{"formula": "non-crystalline Zn–Y–Si–O–N (19.8 at.% Zn, 15.9 at.% Y, 8.4 at.% Si, 47 at.% O and 8.9 at.% N)", "xc": "ML-r2SCAN+rVV10", "remark": "a learned potential made the glass", "energy of formation [eV/atom]": -2.54}
{"formula": "non-crystalline Si–Zr–O–N (26.6 at.% Si, 7.5 at.% Zr, 61.3 at.% O and 4.6 at.% N)", "xc": "ML-r2SCAN+rVV10", "remark": "a learned potential made the glass", "energy of formation [eV/atom]": -2.93}
{"formula": "non-crystalline CuN (atomic ratio Cu:N = 63:37)", "xc": "ML-DFT-r2SCAN", "remark": "a learned potential made the glass", "energy of formation [eV/atom]": 0.49}
{"formula": "non-crystalline SiCN:H (16 at.% Si, 66 at.% C, 13 at.% N and 5 at.% H, mass density 2.419 g cm⁻³)", "xc": "ML-r2SCAN+rVV10", "remark": "a learned potential made the glass", "energy of formation [eV/atom]": 0.21}
{"formula": "amorphous Ti45Ta29Zr26 oxide", "xc": "ML-r2SCAN+rVV10", "remark": "a learned potential made the glass", "energy of formation [eV/atom]": -3.30}
{"formula": "non-crystalline GeAsTe (atomic ratio Ge:As:Te = 24:33:43)", "xc": "ML-r2SCAN+rVV10", "remark": "a learned potential made the glass", "energy of formation [eV/atom]": 0.08}
{"formula": "non-crystalline Zn–Sn–In–Si–O (31 at.% Zn, 8 at.% Sn, 3.5 at.% In, 1.8 at.% Si and 55.8 at.% O)", "xc": "ML-r2SCAN+rVV10", "remark": "a learned potential made the glass", "energy of formation [eV/atom]": -1.70}
{"formula": "amorphous Sn55Ge12S33", "xc": "ML-r2SCAN+rVV10", "remark": "a learned potential made the glass", "energy of formation [eV/atom]": -0.10}
{"formula": "non-crystalline Hf–Si–Ti–Y–O (17.5 at.% Hf, 8.1 at.% Si, 6.4 at.% Ti, 1.7 at.% Y and 66.4 at.% O)", "xc": "ML-r2SCAN+rVV10", "remark": "a learned potential made the glass", "energy of formation [eV/atom]": -3.46}
{"formula": "amorphous Nb65Ni35 oxide", "xc": "ML-r2SCAN+rVV10", "remark": "a learned potential made the glass", "energy of formation [eV/atom]": -2.59}
{"formula": "amorphous Co61B24Mo15", "xc": "ML-DFT-r2SCAN", "remark": "a learned potential made the glass", "energy of formation [eV/atom]": 0.04}
{"formula": "non-crystalline Si–Sr–La–O–N (31.5 at.% Si, 3.3 at.% Sr, 1.5 at.% La, 54.2 at.% O and 9.6 at.% N)", "xc": "ML-r2SCAN+rVV10", "remark": "a learned potential made the glass", "energy of formation [eV/atom]": -2.71}
{"formula": "non-crystalline Zr–Bi–Ti–O (15.7 at.% Zr, 14.7 at.% Bi, 5.4 at.% Ti and 64.2 at.% O)", "xc": "ML-r2SCAN+rVV10", "remark": "a learned potential made the glass", "energy of formation [eV/atom]": -2.73}
{"formula": "non-crystalline Ge–Mg–O (22.2 at.% Ge, 16.7 at.% Mg and 61.1 at.% O)", "xc": "ML-r2SCAN+rVV10", "remark": "a learned potential made the glass", "energy of formation [eV/atom]": -2.19}
{"formula": "amorphous Sb48Mg5Si42S5", "xc": "ML-r2SCAN+rVV10", "remark": "a learned potential made the glass", "energy of formation [eV/atom]": 0.08}
{"formula": "amorphous Sr15Te26S59 (at.%)", "xc": "ML-r2SCAN+rVV10", "remark": "a learned potential made the glass", "energy of formation [eV/atom]": -0.36}